ML-r2SCAN gives VPtRu2 (P4/mmm) a largest spin moment within a sphere of 0.55 μB. ML-r2SCAN gives CaGe₅Mn₅NdTa (P4/mmm) (remark: 4f moments left out) a largest spin moment within a sphere of 3.51 μB. ML-r2SCAN gives AgRuTi₄ (P4/mmm) a largest spin moment within a sphere of 0.44 μB. ML-r2SCAN predicts that C₃CaLaPtU₂ (Cmcm) has a largest spin moment within a sphere of 1.00 μB. ML-r2SCAN predicts that AlFe₃Hf₂ (P6₃/mmc) has a largest spin moment within a sphere of 2.23 μB. ML-r2SCAN gives CaCu₂La₂O₇ (I4/mmm) a largest spin moment within a sphere of 0.67 μB. ML-r2SCAN+U gives CuCd6ZnO8 (P4/mmm) a largest spin moment within a sphere of 0.71 μB. ML-r2SCAN+U predicts that FeMgO₄P (Pnma) has a largest spin moment within a sphere of 3.52 μB. ML-r2SCAN gives Be₄CaCu₂La₂ (Cmmm) a largest spin moment within a sphere of 0.12 μB. ML-r2SCAN predicts that Ca2FeSn4 (Amm2) has a largest spin moment within a sphere of 2.58 μB. ML-r2SCAN gives Fe₆Ir₁₂Pt₉W₈Zn₆ (C2/m) a largest spin moment within a sphere of 3.12 μB. ML-r2SCAN predicts that Al₂Ir₃Mn (P3̄m1) has a largest spin moment within a sphere of 3.84 μB.